Properties predicted by machine learning for known or invented materials.

compound & symmetry & system & functional & remark & result \\
\hline
Sn$_{2}$O$_{2}$Te & I4/mmm & - & ML-HSE06 & - & estimated VBM–CBM gap 0.0 eV \\
GaPd$_{15}$Pt$_{2}$Au$_{7}$ & P2 & - & ML-r2SCAN, from the Fermi surface & - & mean plasma frequency 3.9 eV \\
Li$_{2}$PtSe$_{2}$ & Cmc2$_{1}$ & interstitial selenium, growth conditions most conducive to defect formation & ML-r2SCAN with HSE06 band edges & further charges may be stable & formation energy for E$_{F}$ in the middle of the band gap 1.4 eV \\
junction between Pb$_{0.5}$Ca$_{0.5}$ZrO$_{3}$ and CaSnO$_{3}$, coherently strained to (001)-oriented LaScO$_{3}$ & - & - & an ML model of a dielectric-dependent hybrid with spin–orbit coupling & this method failed a lab check & ΔE$_{c}$ (CaSnO$_{3}$ relative to Ca$_{0.5}$Pb$_{0.5}$ZrO$_{3}$) -1.5 eV \\
AgNdTe2 & I-42d & - & ML-r2SCAN+rVV10 & - & ΔH$_{f}$ -1.0 eV per atom \\
Ir$_{3}$Ag electrode on HfSiO$_{4}$ & - & - & ML-r²SCAN & a learned potential made the glass & work per unit area to separate the interface without relaxation 0.7 J/m2 \\
amorphous aluminum silicon yttrium oxide (Si/(Al+Si+Y) = 0.3, Y/(Al+Si+Y) = 0.14) & - & - & ML-HSE06 & a learned potential made the glass & estimated bandgap with tail states 5.5 eV \\
amorphous YZrGeON (16.3 at.% Y, 12.1 at.% Zr, 10.5 at.% Ge, 44 at.% O and 17.1 at.% N) & - & - & ML-r2SCAN+rVV10 & a learned potential made the glass & modulus of elasticity 117 GPa \\
junction between Ga$_{0.75}$Al$_{0.25}$As and AlP$_{0.0625}$As$_{0.9375}$, coherently strained to (001)-oriented GaAs$_{0.75}$Sb$_{0.25}$ & - & - & ML-HSE06 with spin–orbit coupling & this method failed a lab check & ΔE$_{c}$ (AlAs$_{0.9375}$P$_{0.0625}$ relative to Al$_{0.25}$Ga$_{0.75}$As) 0.0 eV \\
barium aluminum niobate & R$\bar{3}$m & - & ML-r²SCAN & - & hole effective mass 2.3 mₑ \\
UZrC$_{2}$(211) surface & Fd$\bar{3}$m & - & ML-r²SCAN & - & electron work function 2.7 eV \\
NiSi$_{2}$(111)/TiP$_{2}$S$_{6}$(100) & - & - & ML-r2SCAN+rVV10 & this method failed a lab check & interface separation energy 0.4 J/m2 \\
1L-ZrSe$_{2}$/Ti$_{2}$CCl$_{2}$ & - & - & ML-r2SCAN+rVV10 with HSE06 band edges & this method failed a lab check & n-type SBH 0.2 eV \\
Sr$_{2}$Zn$_{7}$Ga & P$\bar{4}$m2 & - & ML-r²SCAN & - & intraband plasma frequency 5.6 eV \\
Ca4SnSe2S3 & P4/nmm & - & ML-HSE06 & - & optical dielectric constant 9 \\
barium bromate & Fdd2 & - & ML-r²SCAN & - & K$_{0}$ 30 GPa \\
ZnSnO$_{3}$(11$\bar{2}$0)/NbO$_{2}$(100) & - & - & ML-r2SCAN+rVV10 & this method failed a lab check & interface separation energy 2.1 J/m2 \\
ScTi4N5 & C2/m & - & ML-r²SCAN & - & intraband plasma frequency 5.6 eV \\
MnPS$_{4}$ homobilayer & - & - & ML-r2SCAN+rVV10 & this method failed a lab check & separation work 0.26 J/m2 \\
Ca3InTe4 & Pm-3m & - & ML-r²SCAN & - & elastic shear modulus 24 GPa \\
Ta3Ti3SiNi10Pd & Pmm2 & - & ML-r²SCAN & - & unscreened plasma frequency ω$_{p}$ from the r²SCAN functional 2.8 eV \\
In$_{2}$Pt$_{2}$O$_{5}$ & P$\bar{3}$m1 & - & ML-r2SCAN+rVV10 & - & estimated VBM–CBM gap 0.0 eV \\
V$_{2}$Ru$_{3}$Ir & P2/m & - & ML-PBEsol & - & ΔH$_{f}$ -0.3 eV per atom \\
Ca$_{2}$AsSe$_{2}$ homobilayer & - & - & ML-r2SCAN+rVV10 & this method failed a lab check & separation work 0.31 J/m2 \\